Estimated by a model fitted to DFT

orthorhombic SrSn(111) on tetragonal Ga₂Te₅(101) was studied in estimated r2SCAN+rVV10 (remark: this method failed a lab check: work of separation), where its ideal work of separation (W_sep) equals 1.2 J/m2.
cubic Ba₃SnO(110) on orthorhombic ZrGe₂(010) was studied in estimated r2SCAN+rVV10, where its ideal work of separation (W_sep) equals 1.3 J/m2.